ML-HSE06 hybrid DFT gives RbCrSe2 (space group R-3m) an estimated least direct gap of 2.14 eV.